These calculated values have been blurred a little, so none is exact.

Property: hole barrier from the lower sheet into the upper; system: PtS2 on ZrS2 (remark: this method failed a lab check: barrier for holes); approximate r2SCAN+rVV10 with HSE06 band edges value: about -0.3 eV.
Entry for Amm2 KNbO3(100) on I-4 Cu2ZnSnSe4(100): approximate r2SCAN+rVV10 with HSE06 band edges conduction offset (film less substrate) = about 0.0 eV.
System: the junction between Al0.8125In0.1875As and GaSb0.1875As0.8125 on GaAs0.8125Sb0.1875(001); functional: approximate HSE06 + SOC; electron barrier from the first layer into the second: -0.44 eV.
If you need the transition level above valence band (+1/0) for a N vacancy (VN) in h-boron nitride (P6_3/mmc), approximate r2SCAN gives 2.67 eV.
Method: approximate r2SCAN; property: transition level above valence band (-1/-2); structure: the Al–vacancy complex (AlSi–VSi) in 3C-silicon carbide (F-43m) (remark: Al_Si–v_Si(-1) can rearrange into a lower defect; Al_Si–v_Si can rearrange into a lower defect); value: 1.65 eV.
Entry for Sc substituting for Al or Ga at the AlN/GaN(0001) interface (2.85 x 10^14 cm^-2): approximate r2SCAN energy relative to the main interface site (in place of Al, in the interior of AlN) = about -0.04 eV.
System: an Au(100)/PbZrO3(001) stack (remark: this method failed a lab check: a barrier's change between two metals on one substrate); functional: approximate r2SCAN+rVV10 with HSE06 band edges; hole barrier: 1.78 eV.
Based on approximate r2SCAN, the migration barrier (within the (1 1 1) plane) for Br interstitial migration in fluorite-type calcium fluoride (-1 charge state) is estimated at 0.79 eV.
For the Ca–Sr complex (CaZr–SrZr) in monoclinic zirconia (P2_1/c) (remark: the host may rearrange around Ca_Zr–Sr_Zr(-2)), the approximate HSE06 metastable transition level above valence band (-2/-3) is about 2.39 eV.
The approximate HSE06 + SOC data give the shift of the electron barrier for As for Si in plane 2 (site 1, with 4 Si as neighbours) at a contact of amorphous Ti0.50Si0.50 on Si, sample 15 as -0.4 eV.
